Machine-learning estimates, not calculations

| Crystal | Theory | Remark | Work of separation [J m⁻²] |
|---|---|---|---|
| C15 LuIr$_{2}$(111) covered by L12 VIr$_{3}$(111) | ML-predicted r2SCAN+rVV10 | - | 5.03 |
| orthorhombic MgSiN$_{2}$(010) covered by cubic FeNi$_{3}$(110) | ML-predicted r2SCAN+rVV10 | this method failed a lab check: work of separation | 2.17 |
| orthorhombic BiVO$_{4}$(010) covered by rhombohedral Ga$_{2}$O$_{3}$(01$\bar{1}$2) | ML-predicted r2SCAN+rVV10 | - | 1.74 |
| wurtzite CuI(10$\bar{1}$0) covered by hexagonal Ta$_{3}$AlC$_{2}$(0001) | ML-predicted r2SCAN+rVV10 | this method failed a lab check: work of separation | 1.54 |
| rhombohedral Ti$_{2}$O$_{3}$(11$\bar{2}$0) covered by cubic ZrRu(110) | ML-predicted r2SCAN+rVV10 | - | 3.07 |
| monoclinic CuAl(11$\bar{2}$) covered by delafossite PtCoO$_{2}$(01$\bar{1}$2) | ML-predicted r2SCAN+rVV10 | - | 2.62 |
| tetragonal W$_{2}$B(211) covered by hexagonal LiPd(10$\bar{1}$0) | ML-predicted r2SCAN+rVV10 | - | 3.87 |
| scheelite CaWO$_{4}$(001) covered by hexagonal Nb$_{2}$GaC(0001) | ML-predicted r2SCAN+rVV10 | this method failed a lab check: work of separation | 2.21 |
| rhombohedral Y$_{2}$C(0001) covered by orthorhombic TiGe$_{2}$(010) | ML-predicted r2SCAN+rVV10 | - | 2.39 |
| cubic PtP$_{2}$(110) covered by trigonal Si$_{3}$N$_{4}$(10$\bar{1}$0) | ML-predicted r2SCAN+rVV10 | - | 1.92 |
| cubic Nb$_{3}$Al$_{2}$C(100) covered by tetragonal HfSiS(001) | ML-predicted r2SCAN+rVV10 | - | 1.69 |
| Fd-3m ZrW2(111) on F-43m ScPtSb(100) | ML-predicted r2SCAN+rVV10 | this method failed a lab check: work of separation | 3.35 |
| scheelite-type CaZnF$_{4}$(101) covered by trigonal La$_{2}$O$_{2}$S(01$\bar{1}$1) | ML-predicted r2SCAN+rVV10 | - | 1.06 |
| Fd-3m HfW2(100) on I41/a SrZnF4(001) | ML-predicted r2SCAN+rVV10 | this method failed a lab check: work of separation | 1.98 |
| L21 Co$_{2}$FeAl(111) covered by MAX-phase Zr$_{2}$InN(0001) | ML-predicted r2SCAN+rVV10 | - | 4.53 |
| tetragonal TiAl(101) covered by perovskite Ti$_{3}$AlC(100) | ML-predicted r2SCAN+rVV10 | - | 3.49 |
| orthorhombic Y$_{3}$Ge$_{4}$(001) covered by B2 YAg(100) | ML-predicted r2SCAN+rVV10 | - | 2.58 |
| I4/mmm NbGa3(001) on Pm-3m HoMg(100) | ML-predicted r2SCAN+rVV10 | - | 3.04 |
| rhombohedral GeTe(11$\bar{2}$0) covered by cubic GaN(100) | ML-predicted r2SCAN+rVV10 | - | 2.09 |
| defect chalcopyrite ZnAl$_{2}$Te$_{4}$(100) covered by cubic Mg$_{3}$NF$_{3}$(100) | ML-predicted r2SCAN+rVV10 | - | 0.23 |
| P63/mmc SrIn2P2(0001) on I222 Ag2BaSnS4(100) | ML-predicted r2SCAN+rVV10 | - | 1.19 |
| ZrSi2-type HfGe$_{2}$(021) covered by tetragonal TaMoN(001) | ML-predicted r2SCAN+rVV10 | - | 1.4 |
| fcc Pb(100) covered by CsCl-type NdZn(100) | ML-predicted r2SCAN+rVV10 | - | 2.05 |
| Ta$_{2}$C(0001)/Zn(0001) interface | ML-predicted r2SCAN+rVV10 | this method has passed no lab check, and failed one on pairs that react | 3.4 |
| tetragonal HfO$_{2}$(001) covered by tetragonal ZrS(001) | ML-predicted r2SCAN+rVV10 | this method failed a lab check: work of separation | 1.82 |
| rhombohedral Sb$_{2}$Te$_{3}$(0001) covered by orthorhombic ZnSiN$_{2}$(010) | ML-predicted r2SCAN+rVV10 | - | 0.45 |
| rock-salt TbAs(100) covered by body-centered tetragonal In(001) | ML-predicted r2SCAN+rVV10 | - | 0.81 |
| tetragonal MnIr(101) covered by tetragonal PaAs$_{2}$(001) | ML-predicted r2SCAN+rVV10 | - | 2.75 |
| rhombohedral ZnGeO$_{3}$(0001) covered by B2 HoRh(111) | ML-predicted r2SCAN+rVV10 | this method failed a lab check: work of separation | 2.94 |
| Pnma HfSi(001) on P42/mnm SnO2(100) | ML-predicted r2SCAN+rVV10 | this method failed a lab check: work of separation | 2.4 |
| orthorhombic Si$_{2}$CN$_{4}$(100) covered by stannite Cu$_{2}$CdGeTe$_{4}$(110) | ML-predicted r2SCAN+rVV10 | - | 0.75 |
| orthorhombic CsS(101) covered by cubic V$_{3}$Sn(100) | ML-predicted r2SCAN+rVV10 | this method failed a lab check: work of separation | 1.6 |